SiGe (18.75% Ge)/vanadium heterojunction on Si0.75Ge0.25(110) by ML-HSE06 with spin–orbit coupling => estimated second layer's gap 1.22 eV
germanium/In0.125Ga0.875As0.25P0.75 heterojunction on GaAs0.875P0.125(110) by ML-HSE06 with spin–orbit coupling => estimated second layer's gap 1.84 eV
GaAsP (87.5% P)/InAlP (25% In) heterojunction on GaP(001) by ML-HSE06 with spin–orbit coupling => estimated second layer's gap 1.99 eV
In0.75Ga0.25As0.6875P0.3125/HgCdS (18.75% Hg) heterojunction on InP(001) by ML-HSE06 with spin–orbit coupling => estimated second layer's gap 1.71 eV
In0.0625Al0.625Ga0.3125N/AlGaN (87.5% Al) heterojunction on GaN(10−10) by ML-HSE06 with spin–orbit coupling => estimated second layer's gap 4.38 eV
GaAsSb (43.75% Sb)/In0.125Al0.5625Ga0.3125As0.375Sb0.625 heterojunction on InP(001) by ML-HSE06 with spin–orbit coupling => estimated second layer's gap 1.30 eV
Hg0.0625Mg0.9375S0.6875Se0.3125/In0.125Ga0.875As0.9375P0.0625 heterojunction on GaAs(001) by ML-HSE06 with spin–orbit coupling => estimated second layer's gap 1.16 eV
gallium phosphide/In0.0625Al0.0625Ga0.875P heterojunction on GaAs(001) by ML-HSE06 with spin–orbit coupling => estimated second layer's gap 1.65 eV
AlAs0.75Sb0.25/In0.125Ga0.875As on Al0.875Ga0.125As(001) by ML-HSE06 with spin–orbit coupling => estimated second layer's gap 1.08 eV
In0.1875Al0.125Ga0.6875As/AlGaAs (12.5% Al) heterojunction on GaAs(001) by ML-HSE06 with spin–orbit coupling => estimated second layer's gap 1.44 eV
InAsSb (12.5% Sb)/InAlAs (18.75% In) heterojunction on InP(110) by ML-HSE06 with spin–orbit coupling => estimated second layer's gap 1.78 eV
In0.5625Al0.375Ga0.0625As/GaSb on GaSb(110) by ML-HSE06 with spin–orbit coupling => estimated second layer's gap 0.592 eV
In0.125Ga0.875As/Al0.3125Ga0.6875As on InP(001) by ML-HSE06 with spin–orbit coupling => estimated second layer's gap 1.09 eV
AlGaN (25% Al)/MgZnO (18.75% Mg) heterojunction on AlN(0001) by ML-HSE06 with spin–orbit coupling => estimated second layer's gap 2.94 eV
In0.25Al0.1875Ga0.5625N/InAlN (12.5% In) heterojunction on GaN(10−10) by ML-HSE06 with spin–orbit coupling => estimated second layer's gap 4.16 eV
InGaSb (18.75% In)/In0.5Al0.1875Ga0.3125As0.5625P0.4375 heterojunction on GaSb(001) by ML-HSE06 with spin–orbit coupling => estimated second layer's gap 0.630 eV
InGaAs (81.25% In)/In0.5Al0.4375Ga0.0625As heterojunction on InP(001) by ML-HSE06 with spin–orbit coupling => estimated second layer's gap 1.29 eV
In0.875Ga0.125As0.25P0.75/InAsP (56.25% P) heterojunction on GaAs(001) by ML-HSE06 with spin–orbit coupling => estimated second layer's gap 0.93 eV
In0.8125Ga0.1875As0.625P0.375/In0.875Al0.125As on InP(001) by ML-HSE06 with spin–orbit coupling => estimated second layer's gap 0.608 eV
InGaAs (50% In)/In0.0625Ga0.9375As0.4375P0.5625 heterojunction on GaAs(001) by ML-HSE06 with spin–orbit coupling => estimated second layer's gap 1.71 eV
cadmium selenide/HgZnTe (6.25% Hg) heterojunction on InP(001) by ML-HSE06 with spin–orbit coupling => estimated second layer's gap 1.76 eV
AlGaAs (12.5% Al)/magnesium sulfide heterojunction on GaAs(110) by ML-HSE06 with spin–orbit coupling => estimated second layer's gap 4.58 eV
silicon/MgSSe (50% Se) heterojunction on GaAs(110) by ML-HSE06 with spin–orbit coupling => estimated second layer's gap 3.63 eV
In0.5625Al0.4375As0.4375Sb0.5625/In0.75Ga0.25As0.8125Sb0.1875 heterojunction on Al0.0625Ga0.9375Sb(001) by ML-HSE06 with spin–orbit coupling => estimated second layer's gap 0.135 eV